Surrogate-model predictions

According to surrogate r²SCAN+rVV10, ZrB12 (111) [Fm-3m] on top of ZrB2 (10-11) [P6/mmm] has a work of separation of 4.41 J/m². At the surrogate r²SCAN+rVV10 level, CoSn2 (100) [I4/mcm] on top of NaCl (110) [Fm-3m] (remark: this method failed a lab check: work of separation) shows a work of separation of 0.31 J/m². According to surrogate r²SCAN+rVV10, Pnma BaCO3(101) on Pnma NaMgF3(010) has a work of separation of 0.72 J/m². At the surrogate r²SCAN+rVV10 level, TiSi2 (010) [Fddd] on top of Au (100) [Fm-3m] shows a work of separation of 2.81 J/m². At the surrogate r²SCAN+rVV10 level, P21/m TaSe3(001) on R3m Sb2TeSe2(0001) (remark: this method failed a lab check: work of separation) shows a work of separation of 0.3 J/m². At the surrogate r²SCAN+rVV10 level, BaNbO3 (110) [Pm-3m] on top of Ca3WO6 (001) [P21/c] (remark: this method failed a lab check: work of separation) shows a work of separation of 1.73 J/m². According to surrogate r²SCAN+rVV10, Pd2Si (11-21) [P-62m] on top of TaSb2 (10-1) [C2/m] has a work of separation of 1.57 J/m². According to surrogate r²SCAN+rVV10, R-3m MgAl2Se4(0001) on P63/mmc TlInS2(0001) has a work of separation of 0.18 J/m². According to surrogate r²SCAN+rVV10, HfC (100) [Fm-3m] on top of Ca3SnO (110) [Pm-3m] (remark: this method failed a lab check: work of separation) has a work of separation of 0.92 J/m². According to surrogate r²SCAN+rVV10, Nd (0001) [P63/mmc] on top of BN (0001) [P63/mmc] (remark: this method failed a lab check: work of separation) has a work of separation of 0.39 J/m². At the surrogate r²SCAN+rVV10 level, the interface between Ti (0001) and SrVO3 (110) (cubic perovskite type) (remark: this method has passed no lab check, and failed one on pairs that react) shows a work of separation of 3.45 J/m². According to surrogate r²SCAN+rVV10, SrP (10-10) [P-62m] on top of BaZrO3 (110) [Pm-3m] has a work of separation of 1.14 J/m².